Surrogate-model predictions

According to ML-r²SCAN+rVV10, NbC (100) (Fm-3m) on ScVO4 (110) (I41/amd) (remark: this method failed a lab check: work of separation) has an ideal work of separation (W_sep) of 1.19 J/m².